Rough figures, taken from calculations and perturbed at random

Within approximate HSE06, a nearest-neighbor pair of an O interstitial and a H_i interstitial in alpha-quartz SiO2 (P3221) (remark: H_i–O_i(-3) may not be converged; at or just beyond a band edge in HSE06) is found to have a -1/-3 level, VBM-referenced of 8.09 eV. Within approximate HSE06, the nearest-neighbour configuration of an extra N atom between lattice sites and the N_i defect in wurtzite AlN is found to have a thermodynamic charge transition level (+2/+1) from the valence band of 1.83 eV. Within approximate HSE06, La on Hf's site next to Sn on Hf's site in monoclinic HfO2 (P21/c) is found to have a transition level above valence band (-1/-3) of 4.55 eV. A nearest-neighbor pair of a vacancy on the gallium site and a Mn_Ga substitution in wurtzite GaN (P63mc) was studied in approximate HSE06, where its ε(-1/-2) − E_V equals 1.39 eV.